In place of calculations or measurements, all entries below give a machine-learned model's estimate of what the named method would yield. Some random noise has been added.

For the pairing energy (isolated defects minus complex) for neutral defects for the iron-molybdenum pair (Fe_i–Mo_Hf) in o-hafnium dioxide (Pca2_1), the ML-estimated HSE value is 5.2 eV.
The ML-estimated r²SCAN number for the segregation energy (minimum dopant energy over interface sites minus its energy within the semiconductor) of the Bi-on-Si substitution in the interfacial region of TiNi$_{2}$Ga/Si(111) (remark: an idealized interface) is about -0.30 eV.
Within ML-estimated r²SCAN+rVV10, the relaxed film-substrate work of separation for Hf-ended HfB$_{2}$(0001) coated with Sn(100), with S at a dose of 1.3e15 cm^-2 at the boundary (remark: this method has passed no lab check, and failed one on pairs that react) comes to about 0.7 J/m^2.
The short answer is that the ML-estimated HSE capture energy (drop in energy on adding one neutral interstitial to the neutral cluster) for Ru at an interstitial site attached to the S2V cluster in diamond-cubic Ge (Fd-3m) is 2.48 eV.
The value we adopt for the ML-estimated HSE binding energy of the complex (neutral pair from neutral constituents, energy released on pairing) of a manganese–tin defect pair (Mn_Mg–Sn_Mg) in cubic MgO (No. 225) is 1.57 eV.
We consider RuAl(110) on NiGe(011) with 8.4 atoms of B per square nanometre where the two meet (remark: not checked against measurements), for which the ML-estimated r²SCAN work of separation after relaxation is 2.8 J/m^2.
The ML-estimated HSE functional places the binding energy for neutral defects (positive means attraction) for the (Re_Ga + Cu_i) complex in zinc blende GaAs at 0.5 eV.
Modelling Pd(001) bonded to SrMoO$_{3}$(110) with 6.8e14 atoms/cm² of Cl in between (remark: not checked against measurements) with ML-estimated r²SCAN, one finds that the relaxed adhesion energy (work per area to split the interface, minimized over which surface keeps the impurity) is 0.4 J/m^2.
The best-site segregation energy obtained with ML-estimated r²SCAN for Zr$_{3}$In on Si(100) with an interstitial O atom at the interface (remark: an idealized interface) is -0.70 eV.
For the minimum segregation energy (interface minus semiconductor interior, at the most favourable site) of interstitial F at the interface that Si(100) forms with amorphous Al$_{2}$Ti$_{2}$O$_{7}$ (remark: an idealized interface; a learned potential made the glass), ML-estimated r²SCAN yields -1.7 eV.
Note on an interface between Ag and Ge(110) containing substitutional P on the Ge site (remark: an idealized interface): dopant segregation energy with ML-estimated r²SCAN is -0.90 eV.
The total binding energy (fully separated minus clustered, neutral charge states throughout) that ML-estimated HSE assigns to the vacancy-centred P2S2V cluster in diamond cubic silicon is 9.3 eV.
